Estimates from a network trained on simulations for materials that may not exist (not first-principles results).

We ran ML-r²SCAN+rVV10 on Ba$_{4}$HfZr$_{3}$Te$_{12}$ in C222$_{1}$ and found that its E$_{form}$ is -1.47 eV atom⁻¹.

When Rb2MgTe3Pt3S3 in I41/a is calculated with ML-r²SCAN+rVV10, the E$_{form}$ is -0.84 eV atom⁻¹.

We ran ML-rev-vdW-DF2 on Y$_{15}$MnAlTeSe$_{6}$ in P3m1 and found that its E$_{form}$ is -1.07 eV atom⁻¹.

When Hf4CoC2N2 in Pmm2 is calculated with ML-r2SCAN, the E$_{form}$ is -1.29 eV atom⁻¹.

We ran ML-r²SCAN+rVV10 on Rb$_{2}$USi$_{2}$O$_{8}$ in I4/mcm and found that its E$_{form}$ is -2.98 eV atom⁻¹.

We ran ML-r²SCAN+rVV10 on Tl$_{2}$ReBr$_{4}$Cl$_{2}$ in Cm and found that its E$_{form}$ is -0.85 eV atom⁻¹.

We ran ML-r2SCAN on Pr$_{4}$Si$_{4}$NiPt$_{7}$ in I$\bar{4}$c2 and found that its E$_{form}$ is -1.12 eV atom⁻¹.

When AuGe$_{2}$ in C2/m is calculated with ML-r2SCAN, the E$_{form}$ is 0.09 eV atom⁻¹.